Estimated by a model fitted to DFT

{"compound": "Ge", "space_group": "Fd-3m", "system": "K migration by the interstitial mechanism, diamond-cubic, charge +1", "method": "ML-HSE06", "hopping barrier for long-range diffusion [eV]": 1.38}
{"compound": "CaF2", "space_group": "Fm-3m", "system": "interstitially diffusing Hf in charge state 0, fluorite-type", "method": "ML-estimated HSE06", "activation energy for migration [eV]": 1.37}
{"compound": "ZnTe", "space_group": "F-43m", "system": "vacancy-mediated As_Te (V_Te partner) carrying total charge +3, zinc-blende", "method": "ML-estimated r2SCAN", "migration enthalpy [eV]": 1.36}
{"compound": "LiTaO3", "space_group": "R3c", "system": "In migration by the interstitial mechanism, rhombohedral, charge +1", "method": "estimated r2SCAN", "rate-limiting migration barrier [eV]": 1}